Rough figures, taken from calculations and perturbed at random.

Property: metastable transition level below conduction band (+1/0); system: a substitutional C impurity at the O site neighboring a substitutional Zr impurity at the Hf site in orthorhombic hafnium oxide (Pca2$_{1}$); approximate HSE06 hybrid DFT value: about 3.1 eV.
According to approximate HSE06 hybrid DFT, the metastable transition level below conduction band (-1/-2) for a substitutional La impurity at the Zr site neighboring a substitutional Sc impurity at the Zr site in monoclinic zirconia equals about 4.2 eV.
We consider Be on Ga's site next to P on N's site in wurtzite GaN (P63mc) (remark: Be_Ga–P_N can rearrange into a lower defect), for which the approximate HSE06 hybrid DFT metastable transition level below conduction band (+3/+2) is 2.73 eV.
We consider a substitutional In impurity at the Hf site neighboring a substitutional La impurity at the Hf site in monoclinic hafnium oxide (P2$_{1}$/c), for which the approximate HSE06 hybrid DFT metastable transition level below conduction band (-1/-2) is about 4.9 eV.
At the approximate HSE06 hybrid DFT level, the metastable transition level below conduction band (+1/0) for Zr on Si's site next to interstitial Cu in alpha-quartz SiO2 (P3221) is about 1.8 eV.
Note that the approximate HSE06 hybrid DFT metastable transition level below conduction band (+1/0) for a substitutional Y impurity at the Ca site in cubic calcium fluoride (Fm-3m) is about 0.0 eV.
Using approximate HSE06 hybrid DFT, we find that the metastable transition level below conduction band (+1/0) for a substitutional Cl impurity at the O site neighboring a substitutional La impurity at the Zr site in monoclinic zirconia is about 4.50 eV.
